ML estimates for known or invented materials:

[ML-r2SCAN+rVV10 with HSE06 band edges] rhombohedral GeTe(11-20) deposited on cubic AlP(110): valence-band offset (GeTe minus AlP) = 1.38 eV
[ML-r2SCAN+rVV10 with HSE06 band edges] tetragonal SnO2(100) deposited on tetragonal CuGaTe2(110): valence-band offset (SnO2 minus CuGaTe2) = -3.11 eV
[ML-r2SCAN+rVV10 with HSE06 band edges] ε-GaSe(0001) deposited on rock-salt NaH(100): valence-band offset (GaSe minus NaH) = -0.32 eV
[ML-r2SCAN+rVV10 with HSE06 band edges] rhombohedral Sr3P2O8(0001) deposited on tetragonal BaHfN2(001), lattice match 2: valence-band offset (Sr3P2O8 minus BaHfN2) = -3.40 eV
[ML-r2SCAN+rVV10 with HSE06 band edges] orthorhombic LaYO3(110) deposited on tetragonal AlInP2(112) [zincblende (110)]: valence-band offset (LaYO3 minus AlInP2) = -1.94 eV
[ML-r2SCAN+rVV10 with HSE06 band edges] TiSi2-type RuAl2(111) deposited on hexagonal BN(0001), lattice match 2: valence-band offset (RuAl2 minus BN) = 3.34 eV
[ML-r2SCAN+rVV10 with HSE06 band edges] cubic BP(110) deposited on rhombohedral Bi2Te2S(0001): valence-band offset (BP minus Bi2Te2S) = -0.27 eV
[ML-r2SCAN+rVV10 with HSE06 band edges] Pmc21 InGaN2(100) [wurtzite (11-20)] on Fm-3m LiI(111): valence-band offset (InGaN2 minus LiI) = 0.52 eV
[ML-r2SCAN+rVV10 with HSE06 band edges] cubic CsBr(110) deposited on cubic BaO(100): valence-band offset (CsBr minus BaO) = -1.82 eV
[ML-r2SCAN+rVV10 with HSE06 band edges] tetragonal LaCuOSe(100) deposited on cubic BeS(111)B: valence-band offset (LaCuOSe minus BeS) = 1.05 eV
[ML-r2SCAN+rVV10 with HSE06 band edges] orthorhombic AlInN2(100) [wurtzite (11-20)] deposited on cubic OsSi(110): valence-band offset (AlInN2 minus OsSi) = -1.99 eV
[ML-r2SCAN+rVV10 with HSE06 band edges] cubic YNiBi(110) deposited on fluorite CaF2(110): valence-band offset (YNiBi minus CaF2) = 6.98 eV
[ML-r2SCAN+rVV10 with HSE06 band edges] rhombohedral RbTbSe2(10-14) deposited on orthorhombic CaTiO3(001) (remark: 4f levels left out): valence-band offset (RbTbSe2 minus CaTiO3) = 2.57 eV
[ML-r2SCAN+rVV10 with HSE06 band edges] hexagonal BeO(10-10) deposited on orthorhombic BaI2(101): valence-band offset (BeO minus BaI2) = -2.00 eV
[ML-r2SCAN+rVV10 with HSE06 band edges] half-Heusler LiAlGe(110) deposited on hexagonal MoTe2(0001): valence-band offset (LiAlGe minus MoTe2) = 1.05 eV
[ML-r2SCAN+rVV10 with HSE06 band edges] rhombohedral Ge4As2Te7(0001) deposited on cubic RbMnF3(100): valence-band offset (Ge4As2Te7 minus RbMnF3) = 1.66 eV
[ML-r2SCAN+rVV10 with HSE06 band edges] tetragonal HfO2(101) deposited on cubic Cu3NbS4(100): valence-band offset (HfO2 minus Cu3NbS4) = -2.61 eV
[ML-r2SCAN+rVV10 with HSE06 band edges] antifluorite Na2Te(110) deposited on orthorhombic BaZnF4(010): valence-band offset (Na2Te minus BaZnF4) = 4.50 eV
[ML-r2SCAN+rVV10 with HSE06 band edges] tetragonal Ga2AsP(001) [zincblende (100)] deposited on trigonal CaMg2As2(0001): valence-band offset (Ga2AsP minus CaMg2As2) = 0.26 eV
[ML-r2SCAN+rVV10 with HSE06 band edges] orthorhombic InVO4(001) deposited on monoclinic MgMoO4(110): valence-band offset (InVO4 minus MgMoO4) = 0.33 eV
[ML-r2SCAN+rVV10 with HSE06 band edges] orthorhombic Cs2P3(100) deposited on GaInAs2(112) (P-4m2) [zincblende (110)]: valence-band offset (Cs2P3 minus GaInAs2) = 0.28 eV
[ML-r2SCAN+rVV10 with HSE06 band edges] rhombohedral CaSnF6(01-12) deposited on cuprite Cu2O(110): valence-band offset (CaSnF6 minus Cu2O) = -6.02 eV
[ML-r2SCAN+rVV10 with HSE06 band edges] I-42m Ag2BaGeS4(001) on Fd-3m ZnRh2O4(100): valence-band offset (Ag2BaGeS4 minus ZnRh2O4) = 0.70 eV
[ML-r2SCAN+rVV10 with HSE06 band edges] orthorhombic Al2TiO5(010) deposited on monoclinic Ga4GeO8(20-1): valence-band offset (Al2TiO5 minus Ga4GeO8) = 0.34 eV